{"formula": "non-crystalline Y2O3-TiO2 (molar ratio 75.4:24.6)", "xc": "ML-r2SCAN+rVV10", "remark": "a learned potential made the glass", "formation energy per atom [eV/atom]": -3.77}
{"formula": "non-crystalline Si0.73Y0.27O0.09N1.18", "xc": "ML-r2SCAN+rVV10", "remark": "a learned potential made the glass", "formation energy per atom [eV/atom]": -1.44}
{"formula": "non-crystalline B9C67Si24 (ρ = 2.076 g/cm³)", "xc": "ML-r2SCAN+rVV10", "remark": "a learned potential made the glass", "formation energy per atom [eV/atom]": 0.52}
{"formula": "non-crystalline SiO2-B2O3-Al2O3-MgO (molar ratio 62:13.3:13.3:11.4)", "xc": "ML-r2SCAN+rVV10", "remark": "a learned potential made the glass", "formation energy per atom [eV/atom]": -2.91}